ML-r2SCAN meta-GGA gives Li3Hf3ZnSi12 [P4mm, tetragonal] a modulus of rigidity (G) of 76 GPa.
ML-r2SCAN meta-GGA gives Ca2PdSb [P21/m, monoclinic] a modulus of rigidity (G) of 23.1 GPa.
ML-r2SCAN meta-GGA gives Na2S5 [Pnma, orthorhombic] a modulus of rigidity (G) of 9.4 GPa.
ML-r2SCAN meta-GGA predicts that BaHf(PO4)2 [R-3c, rhombohedral] has a modulus of rigidity (G) of 40.0 GPa.